Surrogate-model predictions

{"compound": "3C-SiC", "system": "Ge_Si-O_C complex", "method": "ML-predicted HSE06", "binding energy (attraction positive) for Ge_Si(0) + O_C(+2) → Ge_Si–O_C(+2) [eV]": 0.1}
{"compound": "polar orthorhombic HfO2", "system": "one Cu atom in an interstitial position immediately neighbouring the O_i defect", "method": "ML-predicted HSE06", "complex binding energy, Cu_i(+2) + O_i(+1) → Cu_i–O_i(+3) [eV]": 0.04}
{"compound": "β-Ga2O3", "space_group": "C2/m", "system": "Ag_Ga-Mo_Ga pair", "method": "ML-predicted HSE06", "fixed-charge binding energy (q = -2) [eV]": 0.14}
{"compound": "monoclinic ZrO2", "space_group": "P21/c", "system": "Mg_Zr-Y_Zr pair", "method": "estimated HSE06", "binding energy of the pair in charge state -3 [eV]": -0.25}
{"compound": "diamond", "system": "Al_C-Sb_C pair", "method": "estimated HSE06", "complex binding energy, Al_C(+1) + Sb_C(+1) → Al_C–Sb_C(+2) [eV]": 1.94}
{"compound": "zinc-blende InP", "space_group": "F-43m", "system": "Cu_In-Y_In pair", "method": "ML-estimated HSE06", "stabilization energy of the pair in Cu_In(0) + Y_In(0) → Cu_In–Y_In(0) [eV]": 0.13}
{"compound": "zinc-blende BAs", "system": "S on As's site next to Si on As's site", "method": "estimated HSE06", "equilibrium binding energy at the conduction band's bottom [eV]": 0.36}
{"compound": "rock-salt MgO", "system": "S at a site normally held by O adjacent to an empty O lattice site", "method": "ML-estimated HSE06", "pair binding energy (S_O(0) + v_O(0) → S_O–v_O(0)) [eV]": 0.2}
{"compound": "molybdenite (MoS2)", "space_group": "P63/mmc", "system": "nearest-neighbor pair of a Li interstitial and interstitial H", "method": "estimated HSE06", "binding energy with the Fermi level at the conduction band's bottom [eV]": 0.92}
{"compound": "α-quartz SiO2", "system": "interstitial F beside a Zn atom occupying a Si site", "method": "surrogate HSE06", "binding energy, neutral complex from neutral partners [eV]": 1.4}
{"compound": "α-quartz GeO2", "space_group": "P3121", "system": "Se on O's site next to interstitial Li", "method": "surrogate HSE06", "complex binding energy, Se_O(+1) + Li_i(+1) → Se_O–Li_i(+2) [eV]": -0.48}
{"compound": "crystalline InGaZnO4, with Ga and Zn ordered in rows", "system": "beryllium replacing a zinc atom next to an extra, interstitial manganese atom", "method": "surrogate HSE06", "E_B (neutral) [eV]": 0.45}